Estimated by a model fitted to DFT

crystal & symmetry & system & functional & remark & result \\
\hline
α-beryllia & - & Nb on the Be site adjacent to F on the O site & estimated HSE06 & shallow levels aren't counted & (4+/3+) level's depth below the conduction band minimum 7.84 eV \\
monoclinic zirconium dioxide & - & C at an interstitial site adjacent to Mg on the Zr site & ML-estimated HSE06 & shallow levels aren't counted & (2-/4-) level's depth below the conduction band minimum 0.98 eV \\
α-quartz silicon dioxide & P3$_{2}$21 & S on the O site adjacent to Be on the Si site & surrogate HSE06 & shallow levels aren't counted & (1-/2-) level's depth below the conduction band minimum 3.13 eV \\
ZrSiO$_{4}$ (zirconium orthosilicate) & I4$_{1}$/amd & Ti on the Si site adjacent to Sc on the Si site & ML-estimated HSE06 & shallow levels aren't counted & (2+/1+) level's depth below the conduction band minimum 6.41 eV \\